Output of a DFT surrogate for real and hypothetical materials:

| Formula | Theory | Ideal work of separation (unrelaxed) [J/m²] |
|---|---|---|
| single-layer platinum ditelluride in contact with yttrium(10-10) | ML-r²SCAN+rVV10 | 2.87 |
| monolayer BiOBr on VTe2 | ML-r²SCAN+rVV10 | 0.23 |
| single-layer indium monoselenide in contact with osmium(0001) | ML-r²SCAN+rVV10 | 2.15 |
| single-layer bismuth telluride in contact with iron(110) | ML-r²SCAN+rVV10 | 2.30 |